Estimated by a model fitted to DFT

estimated HSE06 predicts that a single N atom replacing O and Nb at a site normally held by Si side by side in α-quartz SiO2 (remark: shallow levels aren't counted) has a ε(+2/+1) above the valence band maximum of 0.05 eV.
ML-HSE06 gives a vacancy on the O sublattice adjacent to substitutional Fe on the Si site in zircon, ZrSiO4 an energy gain upon Fe_Si(-1) + v_O(+1) → Fe_Si–v_O(0) of 2.22 eV.
ML-estimated HSE06 predicts that H at an interstitial site directly beside Ag on the C sublattice in C (Fd-3m) (remark: shallow levels aren't counted) has a ε(+1/0) referenced to the valence band edge of 0.85 eV.
ML-predicted HSE06 gives lithium on the zirconium site next to interstitial oxygen in monoclinic ZrO2 a defect-pair binding energy for Li_Zr(-3) + O_i(0) → Li_Zr–O_i(-3) of 0.68 eV.
estimated r2SCAN predicts that vacancy-mediated C diffusion in ZnO (P63mc) (wurtzite, on Zn's site, paired with a vacancy of Zn, charge -2) has a kinetic barrier to long-range diffusion of 2.2 eV.
ML-predicted r2SCAN predicts that vacancy-assisted Re on Si sites (with V_Si) carrying total charge +1 in Si (diamond-cubic) has a long-range migration barrier of 2.17 eV.
ML-predicted r2SCAN predicts that W hopping via vacancies in Y2O3 (Ia-3) (bixbyite, on Y's site, paired with a vacancy of Y, charge 0) has an activation energy for migration of 3.4 eV.
ML-r2SCAN predicts that vacancy-mediated Sr diffusion in BN (F-43m) (zinc-blende, on B's site, paired with a vacancy of B, charge -4) has a migration enthalpy of 3.66 eV.
ML-predicted HSE06 predicts that the Sc-on-Ge substitution immediately neighbouring the S_O substitutional defect in quartz-type GeO2 (remark: shallow levels aren't counted) has an energy of the +4/+3 transition above the valence band top of 0.53 eV.
ML-estimated HSE06 gives the F-on-O substitution adjacent to one Br atom in place of a host O atom in α-Al2O3 (remark: shallow levels aren't counted) an energy of the +2/0 transition above the valence band top of 6.66 eV.
ML-predicted HSE06 predicts that the Sc_Ga-W_Ga pair in zinc-blende GaAs (remark: shallow levels aren't counted) has a ε(+1/0) referenced to the valence band edge of 1 eV.
ML-estimated HSE06 gives a single P atom replacing Sn and the Nb-on-Sn substitution side by side in rutile SnO2 (P42/mnm) a defect-pair binding energy for Nb_Sn(+1) + P_Sn(+1) → Nb_Sn–P_Sn(+2) of -0.04 eV.
estimated HSE06 predicts that Sb on Zn's site next to Se on Te's site in zinc-blende ZnTe (remark: shallow levels aren't counted) has a thermodynamic +1/0 level above the valence band of 1.25 eV.
ML-estimated HSE06 gives the nearest-neighbour pair of Sc at a site normally held by La and Cl substituting for O in hexagonal La2O3 (P-3m1) a binding energy with pair and constituents neutral of 0.77 eV.
estimated HSE06 gives Mg at a site normally held by La directly beside substitutional Sn on the La site in rhombohedral perovskite LaAlO3 (remark: shallow levels aren't counted) a CBM-referenced depth of ε(+1/0) of 4.97 eV.
ML-HSE06 predicts that the 1NN complex of Mg at a site normally held by Ga with interstitial O in wurtzite GaN (remark: shallow levels aren't counted) has a transition level for 0/-1 relative to the VBM of 1.19 eV.
surrogate r2SCAN predicts that N(i) carrying total charge +2 in SiC (3C) has a diffusion barrier of 2.52 eV.
ML-estimated HSE06 predicts that a nearest-neighbor pair of cadmium on the magnesium site and aluminum in place of one magnesium atom in rock-salt MgO has a binding energy in the neutral charge state of 0.65 eV.
ML-HSE06 predicts that the Cu_Hf-H_i pair in hafnon (HfSiO4) (remark: shallow levels aren't counted) has a 0/-1 level relative to the VBM of 1.61 eV.
surrogate HSE06 predicts that a nearest-neighbor pair of a Ga atom occupying an In site and As replacing an O atom in bixbyite In2O3 has a charge-neutral pair binding energy of 0.77 eV.
estimated HSE06 gives a nearest-neighbor pair of C replacing a N atom and Ba substituting for Si in β-Si3N4 (remark: shallow levels aren't counted) a ε(+2/+1) − E_V of 0.71 eV.
surrogate HSE06 predicts that a nearest-neighbor pair of Si on the N site and Hf at an Al site in wurtzite AlN (P63mc) (remark: shallow levels aren't counted) has a transition level above valence band (+3/+2) of 0.78 eV.
estimated HSE06 predicts that a nearest-neighbor pair of a Li_i interstitial and a V_Ge vacancy in zinc-blende SiGe (an ordered alloy) has an energy lowering upon pairing, v_Ge(-1) + Li_i(+1) → v_Ge–Li_i(0) of 1.04 eV.
surrogate HSE06 gives Mg occupying one Cu site and the Ga-on-Cu substitution side by side in cuprite Cu2O a reaction energy gain for Ga_Cu(0) + Mg_Cu(+1) → Ga_Cu–Mg_Cu(+1) of 0.31 eV.